Estimated by a model fitted to DFT

ML-HSE06 gives a single Cd atom replacing Hf next to a single Si atom replacing Hf in monoclinic HfO2 an energy lowering upon pairing, Cd_Hf(-1) + Si_Hf(0) → Cd_Hf–Si_Hf(-1) of 0.87 eV.